Estimates, from a fitted model

Meanwhile, the ML-estimated melting point of HfGe2Ni is 1341 K.
Yes — the room-temperature ML-estimated melting temperature T_m of Cs3IrCl6 is 906 K.
NaI0.85F0.15 (Fm-3m, #225) (RT): ML-estimated melting point = 1059 kelvin
The tabulated ML-estimated melting point of Ga2CuNi is 987 kelvins.
The ML-estimated melting point of Gd2AlNi2 is 1292 K at ambient temperature.